ML-r²SCAN gives AuBe on amorphous SiO2 (remark: a learned potential made the glass) an unrelaxed work of adhesion of 1.13 J m-2. ML-r²SCAN gives Ga2VSe4 in C2/m (remark: without LO-TO splitting) an ω_max(Γ) of 291 cm^-1. ML-r²SCAN+rVV10 with HSE06 band edges gives P63/m Si3N4(0001) on Pnma TlF3(010) a valence band discontinuity ΔE_v (positive if higher in Si3N4) of 2.92 eV. ML-r²SCAN gives Sn3W on an amorphous HfO2 substrate (remark: a learned potential made the glass; this method failed a lab check) a metal gate effective work function of 4.26 eV. ML-DD-RSH-CAM gives Nb on Hf's site in HfMgS3 in Pnma (remark: further charges may be stable) a charge-state transition level (+/0) referenced to the VBM of 1.24 eV. ML-HSE06 on a learned potential's paths predicts that Ag migration by the interstitial mechanism in Ag2HgSiS4 in I-42m (charge: 1, path: the easiest) has a barrier height for migration of 0.15 eV. ML-r²SCAN predicts that Ru3ReGe4 in Amm2 has an electron-phonon resistivity at 300 K of 59 micro-ohm cm. ML-r²SCAN with HSE06 band edges gives Mo on V's site in Sr2VN3 in C2/c (remark: further charges may be stable) a charge-state transition level (+/0) referenced to the VBM of 2.31 eV. an ML model of a dielectric-dependent hybrid + SOC gives KxAg1−xNbO3 (x = 0.5)/AgTaxNb1−xO3 (x = 0.25) (substrate: LSAT(001)) (remark: this method failed a lab check) a conduction band discontinuity ΔE_c (positive if higher in AgTa0.25Nb0.75O3) of 0.07 eV. ML-r²SCAN predicts that ScIn3 in contact with c-BN (001) has a specific interface energy γ_i of 3.24 J m-2. ML-r²SCAN+rVV10 with HSE06 band edges gives the Cu3Al (001)/rhombohedral GeTe (11-20) interface (remark: this method failed a lab check) an electron injection barrier of 0.63 eV. ML-r²SCAN+rVV10 gives amorphous Ta0.9Ba0.06Hf0.04O2.39 (remark: a learned potential made the glass) a ρ of 7.50 g/cm3. ML-r²SCAN+rVV10 predicts that BaK6Se4 in P6_3mc has a static relative permittivity of 7.0. ML-r²SCAN predicts that CdFe8Sc3 in R3m has a predicted band-gap energy of 0.00 eV. ML-r²SCAN gives Ga3Hf9C in R3m a B_0 of 123 GPa. ML-r²SCAN gives a neutral yttrium vacancy in AgY2Si3 in P6/mmm (yttrium chemical potential at its upper limit) a defect formation energy of 3.70 eV. ML-r²SCAN gives GaLaN2 in Ima2 (300 K) a k_L (no isotope scattering) of 4.6 W/(m K). ML-r²SCAN gives W2NbTa in F-43m a predicted band-gap energy of 0.00 eV. ML-r²SCAN+rVV10 with HSE06 band edges predicts that the Lu (10-11)/Ba3V2O8 (0001) interface (remark: this method failed a lab check) has an electron injection barrier of 0.44 eV. an ML model of a dielectric-dependent hybrid + SOC gives LaScO3/La0.5Bi0.5In0.5Y0.5O3 (substrate: SrTiO3(001)) (remark: this method failed a lab check) a valence band discontinuity ΔE_v (positive if higher in LaScO3) of -0.79 eV. ML-r²SCAN+rVV10 gives Mo2N (101) deposited on Cu2GeSe3 (010) (remark: this method failed a lab check) a work per unit area to separate the interface into two free surfaces of 3.22 J m-2. ML-HSE06 + SOC predicts that In0.875Ga0.125As0.5Sb0.5/In0.25Al0.5Ga0.25Sb (substrate: InAs(001)) (remark: this method failed a lab check) has a valence band discontinuity ΔE_v (positive if higher in In0.875Ga0.125As0.5Sb0.5) of -0.04 eV. an ML model of a dielectric-dependent hybrid + SOC gives LaScO3/BaSnO3 (substrate: KTaO3(001)) (remark: this method failed a lab check) a conduction band discontinuity ΔE_c (positive if higher in BaSnO3) of -3.26 eV. ML-r²SCAN+U and HSE06 gives VAsO4 in Imma a static relative permittivity of 11.2.